Surrogate-model predictions

P4/mmm FeNi(100) on top of Fd-3m ZnGa2O4(110) by ML-estimated r2SCAN+rVV10 (remark: this method failed a lab check: work of separation) → work of separation 2.18 J/m²
Pmmn Cu3Ge(001) on top of R-3m Bi2GeTe4(0001) by ML-estimated r2SCAN+rVV10 (remark: this method failed a lab check: work of separation) → work of separation 0.76 J/m²
P63mc MgTe(11-20) on top of Pnma YAlO3(100) by ML-estimated r2SCAN+rVV10 → work of separation 0.74 J/m²
P63mc Ru7B3(0001) on P-3m1 CaCd2P2(0001) by ML-estimated r2SCAN+rVV10 (remark: this method failed a lab check: work of separation) → work of separation 2.86 J/m²